Approximate values from a learned model (not first-principles results):

Ga2Ti2O7 [No. 12] | ML-r²SCAN | average electron effective mass 3.3 m_e
Ac3ScS6 [R-3] | ML-r2SCAN+rVV10 | average electron effective mass 2.60 m_e